Predictions of a model fitted to DFT for known or invented materials

Formula	Symmetry	Functional	Reflectance (550 nm) [%]
BaNiZn2Al	#123	ML-r2SCAN	53.0
V4ZnNi3GeRh3	#160	ML-r2SCAN	59.3
Zr6Sn2Au	#189	ML-r2SCAN	51.9
VMo5C4	#83	ML-r2SCAN	56.2